However they are worded, all statements below give machine-learned estimates of the named method's results, not calculations or measurements. Some random noise has been added.

The table lists the ML-estimated HSE06 association energy (energy released on pairing, with all species neutral) for the Zn_i defect as a nearest neighbour of La at a site normally held by Ge in rutile GeO2 as 4.1 eV.
For the dopant segregation energy (positive if the dopant prefers the semiconductor interior to every interface site) of the Au_i defect sitting between the Ni3Si film and the Ge(001) surface (remark: an idealized interface), ML-estimated r2SCAN yields about -2.3 eV.
The total binding energy (neutral cluster relative to all its separate neutral parts, positive if bound) for the Be2V complex in germanium, according to ML-estimated HSE06, is about 1.3 eV.
The ML-estimated r2SCAN number for the interfacial segregation energy (energy at the preferred interface site, taking the semiconductor interior as zero) of one Mn atom in an interstitial position at the plane of contact between PtAl2 and Si(110) (remark: an idealized interface) is -1.84 eV.
